ML-HSE06 + SOC predicts that the In₀.₄₃₇₅Al₀.₅₆₂₅Sb/In₀.₅Al₀.₅Sb interface grown on In₀.₁₂₅Al₀.₈₇₅Sb(001) (remark: this method failed a lab check) has a VBO (first layer relative to the second layer) of -0.04 eV.

ML-HSE06 + SOC predicts that the AlP/Al₀.₈₇₅Ga₀.₁₂₅As interface grown on In₀.₁₈₇₅Ga₀.₈₁₂₅As(001) (remark: this method failed a lab check) has a VBO (first layer relative to the second layer) of -0.36 eV.

ML-HSE06 + SOC gives the GaAs₀.₀₆₂₅P₀.₉₃₇₅/In₀.₁₂₅Al₀.₇₅Ga₀.₁₂₅As₀.₆₂₅P₀.₃₇₅ interface grown on GaAs₀.₁₉P₀.₈₁(110) (remark: this method failed a lab check) a VBO (first layer relative to the second layer) of -0.08 eV.

ML-HSE06 + SOC predicts that the In₀.₀₆₂₅Ga₀.₉₃₇₅As₀.₁₈₇₅P₀.₈₁₂₅/InAs interface grown on GaP(110) (remark: this method failed a lab check) has a VBO (first layer relative to the second layer) of -0.95 eV.

ML-HSE06 + SOC predicts that the Si₀.₃₇₅Ge₀.₆₂₅/Si₀.₄₆₈₇₅Ge₀.₅₃₁₂₅ interface grown on Si₀.₅Ge₀.₅(001) (remark: this method failed a lab check) has a VBO (first layer relative to the second layer) of 0.10 eV.

ML-HSE06 + SOC predicts that the In₀.₆₈₇₅Ga₀.₃₁₂₅As/In₀.₆₂₅Al₀.₃₇₅As₀.₇₅Sb₀.₂₅ interface grown on In₀.₉₃₇₅Ga₀.₀₆₂₅As(110) (remark: this method failed a lab check) has a VBO (first layer relative to the second layer) of -0.03 eV.

ML-HSE06 + SOC gives the In₀.₃₁₂₅Al₀.₆₈₇₅P₀.₅Sb₀.₅/GaAs₀.₉₃₇₅Sb₀.₀₆₂₅ interface grown on GaAs(110) (remark: this method failed a lab check) a VBO (first layer relative to the second layer) of 0.18 eV.

ML-HSE06 + SOC gives the Si₀.₁₂₅Ge₀.₈₇₅/AlP interface grown on GaAs(001) (remark: this method failed a lab check) a VBO (first layer relative to the second layer) of 1.46 eV.

ML-HSE06 + SOC predicts that AlAs0.875Sb0.125/MgSe on GaSb(110) (remark: this method failed a lab check) has a VBO (first layer relative to the second layer) of 1.87 eV.

ML-HSE06 + SOC gives GaAs0.25Sb0.75/AlAs0.5Sb0.5 on In0.25Al0.75As(001) (remark: this method failed a lab check) a VBO (first layer relative to the second layer) of 0.74 eV.

ML-HSE06 + SOC gives the ZnSe/Cd₀.₁₂₅Mg₀.₈₇₅S interface grown on InSb(001) (remark: this method failed a lab check) a VBO (first layer relative to the second layer) of 1.16 eV.

ML-HSE06 + SOC gives the In₀.₃₁₂₅Al₀.₆₈₇₅As₀.₃₇₅P₀.₆₂₅/MgS₀.₈₁₂₅Se₀.₁₈₇₅ interface grown on GaAs(001) (remark: this method failed a lab check) a VBO (first layer relative to the second layer) of 1.84 eV.

ML-HSE06 + SOC gives Hg0.375Zn0.625S0.625Se0.375/Zn0.125Cd0.5Mg0.375S on Zn0.3125Cd0.6875Se(110) (remark: this method failed a lab check) a VBO (first layer relative to the second layer) of 0.78 eV.

ML-HSE06 + SOC gives the InAs₀.₁₂₅P₀.₇₅Sb₀.₁₂₅/Al₀.₄₃₇₅Ga₀.₅₆₂₅As₀.₂₅Sb₀.₇₅ interface grown on InP(110) (remark: this method failed a lab check) a VBO (first layer relative to the second layer) of -0.48 eV.

ML-HSE06 + SOC predicts that the In₀.₅Al₀.₀₆₂₅Ga₀.₄₃₇₅As/AlAs₀.₆₈₇₅Sb₀.₃₁₂₅ interface grown on GaAs(001) (remark: this method failed a lab check) has a VBO (first layer relative to the second layer) of 0.08 eV.

ML-HSE06 + SOC predicts that the GaAs₀.₁₂₅P₀.₈₇₅/In₀.₁₈₇₅Al₀.₃₁₂₅Ga₀.₅Sb interface grown on In₀.₂₅Al₀.₇₅Sb(001) (remark: this method failed a lab check) has a VBO (first layer relative to the second layer) of -0.13 eV.

ML-HSE06 + SOC gives the Al₀.₂₅Ga₀.₇₅P/In₀.₃₇₅Ga₀.₆₂₅P interface grown on Al₀.₇₅Ga₀.₂₅P(001) (remark: this method failed a lab check) a VBO (first layer relative to the second layer) of -0.31 eV.

ML-HSE06 + SOC gives the In₀.₃₁₂₅Ga₀.₆₈₇₅As/In₀.₅Al₀.₁₈₇₅Ga₀.₃₁₂₅As interface grown on In₀.₁₂₅Ga₀.₈₇₅As(001) (remark: this method failed a lab check) a VBO (first layer relative to the second layer) of 0.06 eV.

ML-HSE06 + SOC predicts that In0.75Al0.1875Ga0.0625As/Cd0.75Mg0.25S0.6875Se0.3125 on GaAs(001) (remark: this method failed a lab check) has a VBO (first layer relative to the second layer) of 1.44 eV.

ML-HSE06 + SOC predicts that the In₀.₃₇₅Al₀.₅Ga₀.₁₂₅As₀.₅₆₂₅P₀.₄₃₇₅/In₀.₁₈₇₅Ga₀.₈₁₂₅As₀.₆₂₅P₀.₃₇₅ interface grown on GaAs(001) (remark: this method failed a lab check) has a VBO (first layer relative to the second layer) of -0.26 eV.

ML-HSE06 + SOC gives the Hg₀.₃₁₂₅Zn₀.₄₃₇₅Cd₀.₂₅S/GaAs interface grown on GaAs(001) (remark: this method failed a lab check) a VBO (first layer relative to the second layer) of -1.12 eV.

ML-HSE06 + SOC gives the ZnTe/In₀.₁₂₅Ga₀.₈₇₅Sb interface grown on GaSb(110) (remark: this method failed a lab check) a VBO (first layer relative to the second layer) of -0.83 eV.

ML-HSE06 + SOC gives the Hg₀.₆₈₇₅Cd₀.₃₁₂₅S/Zn₀.₄₃₇₅Cd₀.₀₆₂₅Mg₀.₅Se interface grown on InP(001) (remark: this method failed a lab check) a VBO (first layer relative to the second layer) of 0.31 eV.

ML-HSE06 + SOC predicts that the In₀.₈₁₂₅Al₀.₁₈₇₅As₀.₆₂₅Sb₀.₃₇₅/In₀.₈₇₅Ga₀.₁₂₅P₀.₇₅Sb₀.₂₅ interface grown on GaAs(001) (remark: this method failed a lab check) has a VBO (first layer relative to the second layer) of 0.39 eV.

ML-HSE06 + SOC predicts that the In₀.₉₃₇₅Ga₀.₀₆₂₅As/GaAs₀.₆₈₇₅Sb₀.₃₁₂₅ interface grown on AlAs₀.₈₇₅Sb₀.₁₂₅(001) (remark: this method failed a lab check) has a VBO (first layer relative to the second layer) of -0.11 eV.

ML-HSE06 + SOC predicts that the Hg₀.₅₆₂₅Mg₀.₄₃₇₅S/AlAs₀.₅Sb₀.₅ interface grown on GaAs(110) (remark: this method failed a lab check) has a VBO (first layer relative to the second layer) of -1.48 eV.

ML-HSE06 + SOC predicts that the Zn₀.₁₂₅Cd₀.₈₁₂₅Mg₀.₀₆₂₅Se/Al₀.₅Ga₀.₅As₀.₃₇₅Sb₀.₆₂₅ interface grown on Al₀.₇₅Ga₀.₂₅Sb(001) (remark: this method failed a lab check) has a VBO (first layer relative to the second layer) of -1.18 eV.

ML-HSE06 + SOC predicts that the InAs/In₀.₃₁₂₅Al₀.₆₈₇₅As₀.₇₅Sb₀.₂₅ interface grown on InAs(001) (remark: this method failed a lab check) has a VBO (first layer relative to the second layer) of -0.05 eV.

ML-HSE06 + SOC predicts that the Si₀.₅Ge₀.₅/Si₀.₈₇₅Ge₀.₁₂₅ interface grown on Si₀.₇₅Ge₀.₂₅(110) (remark: this method failed a lab check) has a VBO (first layer relative to the second layer) of 0.35 eV.

ML-HSE06 + SOC gives Mg0.25Zn0.75O/Mg0.375Cd0.0625Zn0.5625O on In0.3125Al0.6875N(10−10) (remark: this method failed a lab check) a VBO (first layer relative to the second layer) of 0.11 eV.

ML-HSE06 + SOC gives the In₀.₄₃₇₅Ga₀.₅₆₂₅As₀.₆₈₇₅P₀.₃₁₂₅/CdS₀.₈₁₂₅Se₀.₁₈₇₅ interface grown on AlAs(001) (remark: this method failed a lab check) a VBO (first layer relative to the second layer) of 1.11 eV.

ML-HSE06 + SOC gives the Zn₀.₆₂₅Mg₀.₃₇₅S₀.₉₃₇₅Te₀.₀₆₂₅/AlAs interface grown on Al₀.₄₃₇₅Ga₀.₅₆₂₅As₀.₅₆₂₅Sb₀.₄₃₇₅(110) (remark: this method failed a lab check) a VBO (first layer relative to the second layer) of -0.89 eV.